Estimates from a network trained on simulations for possibly hypothetical materials (not first-principles results).

Ca3Mg on amorphous SiO2; ML-DFT (r2SCAN) (remark: a learned potential made the glass; this method failed a lab check); effective work function: 3.0 eV
interface of Si₀.₆₅₆₂₅Ge₀.₂₁₈₇₅Sn₀.₁₂₅ with Ge₀.₉₆₈₇₅Sn₀.₀₃₁₂₅, (110) orientation, at the in-plane lattice constant of ZnS₀.₄Te₀.₆; ML-HSE06 + SOC (remark: this method failed a lab check); electron barrier from the first layer into the second: -0.1 eV
weberite-type Na₂ZnGaF₇; ML-r2SCAN+U; mean electron mass: 0.5 m_e
Ti₃Sb/AlN(0001̄) interface; ML-DFT (r2SCAN); interface energy: 1.5 J/m²
Mg₂Si₂Sb₃P [C2, monoclinic]; ML-DFT (r2SCAN); electronic permittivity by r2SCAN: 10
SnGe₉ [P2₁, monoclinic], T = 300 K; ML-DFT (r2SCAN); isotopically pure lattice thermal conductivity: 25 W/(m K)
Mg₂Ti₃O₈ [C2/m, monoclinic]; ML-r2SCAN0 (remark: without LO-TO splitting); top optical phonon: 736 cm-1
K(110) in contact with LiYF₄(112); ML-r2SCAN+rVV10 with HSE06 band edges; electron barrier: 1.9 eV
SrCu₄SnP₂ [P4/mmm, tetragonal]; ML-DFT (r2SCAN); energy of formation: -0.4 eV/atom
amorphous Si86Mg14 oxide; ML-DFT (r2SCAN) (remark: a learned potential made the glass); formation energy: -2.9 eV/atom
TiS₂–ML SnS interface; ML-r2SCAN+rVV10; unrelaxed work of separation: 0.4 J/m²
DyNiSb(100) [F4̄3m]/BaTe₃(001) [P4̄2₁m] interface; ML-r2SCAN+rVV10 with HSE06 band edges (remark: 4f levels left out); valence offset (film less substrate): 1.0 eV